ZrIr2Cu2 (space group P-1, #2)
functional: ML-DFT (r2SCAN)
Im ε_inter at ħω = 5 eV: 10.9